Machine-learning estimates, not calculations

At the ML-estimated r²SCAN+rVV10 level, the α-Pt2Si (101)/tetragonal AgAlSe2 (101) interface (remark: this method failed a lab check: work of separation) shows a work of interfacial separation of 1.24 J m-2.
At the ML-estimated r²SCAN+rVV10 level, the hexagonal Sr (0001)/cubic FeNi3 (111) interface shows a work of interfacial separation of 2.35 J m-2.